A machine-learned model estimated all of the following values to approximate the stated functional; they are not calculations or measurements. Some random noise has been added.

We consider the Hᵢ-Na_Ga complex in zinc blende gallium monoarsenide, for which the ML-predicted HSE binding energy (positive if they attract) (between neutral defects) is 2.3 eV.
Within ML-predicted r²SCAN, the film-substrate work of separation (including relaxation, with the impurity remaining on the surface where it is more stable) for Ag(111) on HfO2(001) (baddeleyite structure) with B impurities at 6.3e14 cm⁻² where the two meet (remark: not checked against measurements) comes to 0.6 J/m2.
Estimated work of adhesion (energy per area to part the interface into relaxed surfaces, leaving the impurity where the energy is lower) for a film of Ir(111) on YTaO4(010) (M′-fergusonite structure) with 7.5 atoms of B per square nanometre at the interface (remark: this method failed a lab check: a work of adhesion's change between two substrates) (ML-predicted r²SCAN+rVV10): about 2.13 J/m2.
Here the relaxed work of separation (cost per unit area of detaching the film, with the impurity on the more favourable face) for the TiAl(101)-on-HfO2(110) (polar orthorhombic hafnia structure) interface carrying an amount of F equivalent to 1/3 ML (remark: not checked against measurements) is given by ML-predicted r²SCAN as 1.2 J/m2.
